# Learned estimates of DFT results for real and hypothetical materials (not calculations)

When Sc2S3O12 [P2/c] is calculated with ML-r²SCAN, the effective mass of holes is 11.9 m_0.